Compound  Space group  Case  Theory  Remark  Result
ZnTl₂SiP₄  I4̄2m  Znᵢ  ML-r2SCAN+rVV10 with HSE06 band edges  further charges may be stable  trap level Et − Ev (1+/0) 0.96 eV
Ti3MnSiIr4Pd5  P-62m  (0001) surface  ML-RPBE  -  *OH adsorption energy ΔE from RPBE -0.37 eV
amorphous silicon-sulfur (16 at.% Si and 84 at.% S)  -  -  ML-HSE06  a learned potential made the glass  estimated band gap excluding tail states 3.48 eV
Zr3SnC2  P63/mmc  -  ML-r2SCAN  -  mean linear CTE at 300 K 7.0 ppm/K